Estimates from a network trained on simulations for materials that may not exist (not simulated directly)

We ran ML-DFT-r2SCAN on Al2Pt7Y3 (R-3m, No. 166) and found that its elastic shear modulus is 74 GPa.
When Cu6In6Lu (Immm, No. 71) is calculated with ML-DFT-r2SCAN, the elastic shear modulus is 54 GPa.
When Rh2Pt7 (P-31m) is calculated with ML-DFT-r2SCAN, the elastic shear modulus is 88 GPa.
When Be4MnO5 (Cmc2_1, No. 36) is calculated with ML-r2SCAN+U, the elastic shear modulus is 115 GPa.
When AlBi2Nd (P-1, No. 2) is calculated with ML-r2SCAN+rVV10, the elastic shear modulus is 29 GPa.
When Ga15La5Pd3Rh2 (Amm2, No. 38) is calculated with ML-r2SCAN+rVV10, the elastic shear modulus is 50 GPa.
We ran ML-DFT-r2SCAN on Ba2Ca2Cl4Co2FH7 (Pccm, No. 49) and found that its elastic shear modulus is 24 GPa.
We ran ML-DFT-r2SCAN on Sc2SeSnTe3 (R3m, No. 160) and found that its elastic shear modulus is 17 GPa.